| Compound | Space group | Case | Functional | Result |
|---|---|---|---|---|
| B$_2$TeS$_2$ | C2 | at 300 K | ML-r2SCAN | 90% thermal conductivity accumulation frequency 152 cm⁻¹ |
| Zr$_2$Mg$_3$La | C2/m | - | ML-r2SCAN | v$_l$ 4.37 km s⁻¹ |
| Ba$_6$CN$_3$Cl$_4$F$_2$ | P$\bar{1}$ | - | ML-r2SCAN | cohesive energy per atom 4.89 eV per atom |
| C9H9RbNO7 | P1 | - | ML-r²SCAN+SOC | magnitude of the conduction-band spin splitting 0.0 meV |
| LaCaNO | R3m | - | ML-r2SCAN | density ρ 5.22 g/cm³ |
| Mn2AlCr3Se8 | R-3m | - | ML-r2SCAN | heat capacity per unit mass at constant volume and 298 K 0.354 kJ/(kg K) |
| Cu$_4$WHf | P$\bar{3}$m1 | - | ML-r2SCAN | saturation magnetic polarisation J$_s$ 0.037 T |
| Sn$_4$ZnCu$_3$Ba$_2$ | P$\bar{4}$m2 | - | ML-r2SCAN | DOS at the Fermi level (SOC included) 0.397 per eV per atom |